* Hf4InC3 in P63/mmc: ML-r2SCAN imaginary part of the interband dielectric function at 0.5 eV 28.1
* CaY2Sc6FeRh in R-3m: ML-r2SCAN imaginary part of the interband dielectric function at 0.5 eV 62
* ZnGa2Bi2 in P4/mbm: ML-r2SCAN imaginary part of the interband dielectric function at 0.5 eV 153
* BaAuIr2Ga in I4mm: ML-r2SCAN imaginary part of the interband dielectric function at 0.5 eV 37.1
* Sn4CuTeSe2 in P2/m: ML-r2SCAN+rVV10 imaginary part of the interband dielectric function at 0.5 eV 43.0
* Y6Ge2PS3 in C2/m: ML-r2SCAN+rVV10 imaginary part of the interband dielectric function at 0.5 eV 2.58
* U8As3NS3 in R-3m: ML-r2SCAN imaginary part of the interband dielectric function at 0.5 eV 50
* ErCoAl in Immm: ML-r2SCAN imaginary part of the interband dielectric function at 0.5 eV 56